Estimates, from a fitted model

ML-estimated Debye temperature θ_D [K]
Ir7P [Fm-3m]: 330
Ba2LaIrO6: 320
NiP2O6: 560
TiPNi0.7Nb0.3: 500
rhombohedral As1 Mg1 Te3 [R-3]: 190
Hf1 Mo1 Ta1: 260
Fe2 In1 Rh1: 280
Cd2 Cs1 Sb3 Zn2: 160
Nb3 Pd7: 350
In1 Sb4 Se8: 180
Ba1 Bi2 Fe2: 180
Mo0.66Re0.34: 380
Al1 Pb2 Ti5: 300
palladium(I) oxide: 250
Cu2 Si1: 380
CoAsRu: 330
Fe2 In1 Mn1: 310
Ge3 La1 Pd1: 280
C1 Ge1 W2 Zr1: 370
In12 La1 Pd4: 220
Zr0.35Ti0.65Zn2: 350
Eu1 Pd1 Si3: 340